Estimated by a model fitted to DFT

Si on O's site next to interstitial Cu in α-quartz SiO2 was studied in surrogate HSE06 (remark: shallow levels aren't counted), where its transition level below conduction band (0/-1) equals 2.8 eV. Within surrogate HSE06, a complex of a single Y atom replacing Hf and Ca substituting for Hf at nearest-neighbour separation in Hf0.5Zr0.5O2 in hafnia's polar orthorhombic form, with Hf and Zr in alternate (001) planes (remark: shallow levels aren't counted) is found to have a transition level below conduction band (0/-1) of 4.67 eV.